Learned estimates of DFT results for real and hypothetical materials:

With ML-r2SCAN, we obtain for Cu<sub>3</sub>GaTe<sub>2</sub>Br<sub>2</sub> [P-4m2, no. 115] an estimated least direct gap of 0.51 eV.
Calculations on CaLi<sub>2</sub>Sn<sub>9</sub> [P6/mmm, no. 191] with ML-r2SCAN yield a least unscreened plasma energy over polarisations of 5.93 eV.
With ML-r2SCAN, we obtain for P<sub>3</sub>CrS<sub>6</sub> [Pnnm, no. 58] (at a temperature of 300 K) an isochoric heat capacity of 1.57 MJ/(m³ K).
Calculations on a-Ge<sub>9</sub>Sb<sub>74</sub>Te<sub>6</sub>Se<sub>11</sub> with ML-r²SCAN+rVV10 (remark: a learned potential made the glass) yield a mean bond length of 2.832 Å.